ML-r²SCAN gives a crystalline Pt3W/a-Al2O3 gate stack, with 2 interfacial O atoms per nm² (remark: a learned potential made the glass; this method failed a lab check) an effective work function of the metal on the dielectric of 5.30 eV. ML-r²SCAN gives a crystalline TiN/a-Al2O3 gate stack, with 4.5 interfacial O atoms per nm² (remark: a learned potential made the glass; this method failed a lab check) an effective work function of the metal on the dielectric of 5.42 eV.